Surrogate-model predictions

estimated r2SCAN+rVV10 predicts that Ag(001) on HfO2(001) (baddeleyite structure) (remark: this method failed a lab check: a work of adhesion's change between two substrates) has a work of separation of 0.8 J/m².
estimated r2SCAN+rVV10 gives hexagonal Cr2AlC (0001) on a rhombohedral CaCO3 (0001) substrate (remark: this method failed a lab check: work of separation) a work of separation of 1.3 J/m².
estimated r2SCAN+rVV10 gives Fm-3m Al(110) on Fm-3m CdF2(111) (remark: this method failed a lab check: work of separation) a work of separation of 1.1 J/m².
estimated r2SCAN+rVV10 predicts that tetragonal Pd4S (001) on a cubic KHgF3 (100) substrate (remark: this method failed a lab check: work of separation) has a work of separation of 1.9 J/m².
estimated r2SCAN+rVV10 gives tetragonal Ta2Se (001) on a cubic BaSe (100) substrate (remark: this method failed a lab check: work of separation) a work of separation of 0.4 J/m².
estimated r2SCAN+rVV10 gives TaN (10-10) [P-6m2] on an orthorhombic YAlO3 (100) substrate (remark: this method failed a lab check: work of separation) a work of separation of 1.4 J/m².
estimated r2SCAN+rVV10 predicts that B2 HoHg (111) on a rhombohedral Ga2O3 (0001) substrate (remark: this method failed a lab check: work of separation) has a work of separation of 3.4 J/m².
estimated r2SCAN+rVV10 gives rhombohedral YI3 (0001) on a trigonal CaZn2As2 (0001) substrate a work of separation of 0.3 J/m².
estimated r2SCAN+rVV10 gives rhombohedral Ni3Se2 (10-11) on a tetragonal MoSi2 (001) substrate a work of separation of 1.9 J/m².
estimated r2SCAN+rVV10 gives cubic antiperovskite Sr3BiN (110) on a sillenite-type Bi12GeO20 (110) substrate a work of separation of 1.8 J/m².
estimated r2SCAN+rVV10 predicts that cubic Mg2Ge (110) on a pyrochlore-type La2Zr2O7 (110) substrate has a work of separation of 0.8 J/m².
estimated r2SCAN+rVV10 gives tetragonal Si3Ge (110) [diamond structure (100)] on a monoclinic HfSe3 (001) substrate a work of separation of 0.4 J/m².
estimated r2SCAN+rVV10 gives β-BaB2O4 (11-20) on a trigonal SrZn2P2 (0001) substrate a work of separation of 0.7 J/m².
estimated r2SCAN+rVV10 gives hexagonal La (0001) on an enargite-type Cu3PSe4 (010) substrate (remark: this method failed a lab check: work of separation) a work of separation of 3.1 J/m².
estimated r2SCAN+rVV10 predicts that Pm-3m TmAu(110) on F-43m HfPdSn(110) (remark: this method failed a lab check: work of separation) has a work of separation of 2.8 J/m².
estimated r2SCAN+rVV10 gives monoclinic InGa3N4 (010) [wurtzite (11-20)] on a rhombohedral CaPtF6 (01-12) substrate a work of separation of 0.9 J/m².
estimated r2SCAN+rVV10 gives tetragonal W2B (101) on a cubic YIr2 (110) substrate a work of separation of 6.1 J/m².
estimated r2SCAN+rVV10 gives tetragonal WSi2 (001) on a trirutile-type Bi2MgO6 (100) substrate (remark: this method failed a lab check: work of separation) a work of separation of 4.2 J/m².
estimated r2SCAN+rVV10 gives Fm-3m InTe(111) on P42/mnm IrO2(100) a work of separation of 1.9 J/m².
estimated r2SCAN+rVV10 predicts that Pmn21 TaIrTe4(001) on Pm-3n Nb3Pt(111) has a work of separation of 2.1 J/m².
estimated r2SCAN+rVV10 gives α-Al (100) on an orthorhombic Ni2Si (100) substrate a work of separation of 3.6 J/m².
estimated r2SCAN+rVV10 predicts that tetragonal TiAl3 (112) on a hexagonal CuAlO2 (11-20) substrate (remark: this method failed a lab check: work of separation) has a work of separation of 1.4 J/m².
estimated r2SCAN+rVV10 predicts that cubic LaPb3 (100) on a body-centered cubic Na (110) substrate has a work of separation of 1.1 J/m².
estimated r2SCAN+rVV10 gives α-W (111) on a rhombohedral PtTe (0001) substrate a work of separation of 2.1 J/m².
estimated r2SCAN+rVV10 predicts that cubic LuPd (100) on a trigonal CaMg2Sb2 (0001) substrate (remark: this method failed a lab check: work of separation) has a work of separation of 1.5 J/m².
estimated r2SCAN+rVV10 predicts that P21/c MoO2(100) on Pm-3m NbRh3(111) has a work of separation of 2.6 J/m².
estimated r2SCAN+rVV10 predicts that body-centered cubic Na (110) on a rhombohedral NaScO2 (10-14) substrate (remark: this method failed a lab check: work of separation) has a work of separation of 0.3 J/m².
estimated r2SCAN+rVV10 predicts that cubic ScSb (100) on a D019 Ti3Al (0001) substrate has a work of separation of 2.4 J/m².
estimated r2SCAN+rVV10 gives the WC-ended W2C (110)/Sb (0001) interface (remark: this method has passed no lab check, and failed one on pairs that react) a work of separation of 2.1 J/m².
estimated r2SCAN+rVV10 gives the TaN-ended Ta2N (10−11)/Tl (0001) interface (remark: this method has passed no lab check, and failed one on pairs that react) a work of separation of 1.4 J/m².
estimated r2SCAN+rVV10 gives tetragonal AgLaOS (001) on a cubic Ge (111) substrate a work of separation of 1.2 J/m².
estimated r2SCAN+rVV10 gives Fm-3m Ca(110) on Pnma SrNbO3(010) a work of separation of 1.8 J/m².